Machine-learning estimates for real and hypothetical materials (not calculations)

| Compound | Symmetry | System | Theory | Remark | Trap level Et − Ev (0/-) [eV] |
|---|---|---|---|---|---|
| Ba2MgGe2O7 | P-421m | Al on Ge's site | ML-r²SCAN with HSE06 band edges | further charges may be stable | 1.70 |
| BaGeO3 | C2/c | K on Ba's site | ML-DD-RSH-CAM | further charges may be stable | 2.52 |
| ZnGeP2 | I-42d | P on Zn's site | ML-HSE | further charges may be stable | 1.39 |
| Ga4Sb3P | #121 | Mn(Ga) | ML-r²SCAN+rVV10 with HSE06 band edges | further charges may be stable | 0.12 |
| GaAgS2 | #122 | Mg(Ga) | ML-r²SCAN with HSE06 band edges | further charges may be stable | 0.14 |
| Sr3GeO | Pnma | N on O's site | ML-HSE | further charges may be stable | 0.00 |
| In2SrSe4 | #66 | In(Sr) | ML-DD-RSH-CAM | further charges may be stable | 1.53 |
| CoYTe | #216 | V(Te) | ML-r²SCAN+rVV10 with HSE06 band edges | further charges may be stable | 0.81 |
| BaAl2PbO6 | P4/mmm | Pb vacancy | ML-r²SCAN with HSE06 band edges | further charges may be stable | 1.25 |
| InBiSe3 | #160 | N(Se) | ML-r²SCAN+rVV10 with HSE06 band edges | further charges may be stable | 0.02 |
| MoTiSrO6 | #149 | V(Ti) | ML-r²SCAN with HSE06 band edges | further charges may be stable | 1.98 |
| CaSiB2O6 | #148 | F(O) | ML-DD-RSH-CAM | further charges may be stable | 7.85 |